Estimated by a model fitted to DFT

ML-predicted r²SCAN+rVV10 gives PdGa(100) covered by Zr₃Si(100) a work of separation of 3 J m-2.
ML-predicted r²SCAN+rVV10 gives BaZnF₄(010) covered by Li(100) (remark: this method failed a lab check: work of separation) a work of separation of 0.7 J m-2.
ML-predicted r²SCAN+rVV10 predicts that ZnSiN₂(010) covered by BaTiF₆(101̄0) has a work of separation of 1.5 J m-2.
ML-predicted r²SCAN+rVV10 predicts that hexagonal MoS₂(0001) covered by Y₆WO₁₂(112̄0) has a work of separation of 0.4 J m-2.
ML-predicted r²SCAN+rVV10 gives WSi₂(110) covered by LaCd(100) a work of separation of 2.9 J m-2.
ML-predicted r²SCAN+rVV10 gives Ba₂OTe(001) covered by Hf₂Si(101) (remark: this method failed a lab check: work of separation) a work of separation of 0.9 J m-2.
ML-predicted r²SCAN+rVV10 predicts that a Cr(110)/monazite-type LaPO₄(010) stack (remark: this method failed a lab check: a work of adhesion's change between two substrates) has a work of separation of 0.8 J m-2.
ML-predicted r²SCAN+rVV10 predicts that YNi₂(100) covered by Mo₅Si₃(100) has a work of separation of 4 J m-2.
ML-predicted r²SCAN+rVV10 predicts that NiAl(110) on WO3(010) (monoclinic tungsten trioxide structure) (remark: this method failed a lab check: a work of adhesion's change between two substrates) has a work of separation of 1.3 J m-2.
ML-predicted r²SCAN+rVV10 gives P-6m2 NbN(10-10) on Fm-3m LuN(100) (remark: this method failed a lab check: work of separation) a work of separation of 1.6 J m-2.
ML-predicted r²SCAN+rVV10 predicts that a Nb(110)/C(001) (diamond type) stack (remark: this method failed its lab check) has a work of separation of 4.3 J m-2.
ML-predicted r²SCAN+rVV10 gives GdScO₃(001) covered by PtSi(101) (remark: this method failed a lab check: work of separation) a work of separation of 1.6 J m-2.
ML-predicted r²SCAN+rVV10 predicts that Pm-3n Cr3Si(100) on P6/mmm FeSn(0001) has a work of separation of 4.4 J m-2.
ML-predicted r²SCAN+rVV10 gives ZnP₂(001) covered by Rb₂TeCl₆(100) a work of separation of 0.4 J m-2.
ML-predicted r²SCAN+rVV10 gives BaS₃(100) covered by ScB₂(112̄0) (remark: this method failed a lab check: work of separation) a work of separation of 2.6 J m-2.
ML-predicted r²SCAN+rVV10 predicts that HoRh(110) covered by Ti₂Se(100) has a work of separation of 2.9 J m-2.